compound & functional & remark & W$_{sep}$ [J/m2] \\
\hline
YNi$_{2}$ (111) [Fd-3m] on WC (10-10) [P-6m2] & ML-r2SCAN+rVV10 & this method failed a lab check & 4.2 \\